Estimated by a model fitted to DFT

Formula & Space group & System & Method & Result \\
\hline
sapphire (Al2O3) & - & interstitial Be immediately neighbouring a single Al vacancy & ML-HSE06 & reaction energy gain for v_Al(-2) + Be_i(+2) → v_Al–Be_i(0) 3.87 eV \\
alpha-Ge & - & Bi_Ge-Cl_Ge pair & ML-estimated HSE06 & binding energy (positive if they attract) (Bi_Ge(+1) + Cl_Ge(0) → Bi_Ge–Cl_Ge(+1)) 1.12 eV \\
HfZrO4 & Pc & As at a site normally held by Zr adjacent to Zn substituting for Zr, an ordered alloy & estimated HSE06 & association energy for As_Zr(+1) + Zn_Zr(-2) → As_Zr–Zn_Zr(-1) 0.71 eV \\
β-Ga2O3 & - & Ga vacancy and As at a site normally held by O side by side & ML-estimated HSE06 & stabilization energy of the pair in As_O(+3) + v_Ga(-1) → As_O–v_Ga(+2) 6.71 eV \\
baddeleyite-type HfO2 & - & single Cu interstitial and an interstitial H atom side by side & estimated HSE06 & binding energy of the neutral pair 3.17 eV \\
rock-salt MgO & - & Cu_Mg-H_i complex & ML-predicted HSE06 & equilibrium binding energy at the valence band's top -0.13 eV \\
4H-SiC & P63mc & one B atom in place of a host C atom with a single Mg atom replacing Si as its nearest neighbour & ML-predicted HSE06 & fixed-charge binding energy for B_C(0) + Mg_Si(+1) → B_C–Mg_Si(+1) 1.51 eV \\
2H-WS2 & P63/mmc & one Ti atom in place of a host W atom paired with substitutional Y on the W site at nearest-neighbour distance & ML-HSE06 & binding energy associated with Ti_W(0) + Y_W(0) → Ti_W–Y_W(0) 0.59 eV \\
ZB GaAs & - & interstitial H next to interstitial Li & ML-HSE06 & E_B (neutral) 1.69 eV \\
In0.5Ga0.5As, with In and Ga in alternate (001) planes (the real alloy is mostly random) & - & Mo at a site normally held by Ga next to Ge substituting for In & ML-estimated HSE06 & complex binding energy for total charge +1 -0.01 eV \\
h-BN & - & nearest-neighbor pair of S substituting for N and Fe substituting for B & ML-predicted HSE06 & binding energy (positive if they attract) (Fe_B(-1) + S_N(0) → Fe_B–S_N(-1)) 1.64 eV \\
bixbyite Y2O3 & - & Hf on Y's site next to Te on O's site & ML-HSE06 & binding energy (positive if they attract) (Fermi level at the conduction band's bottom) 0.81 eV \\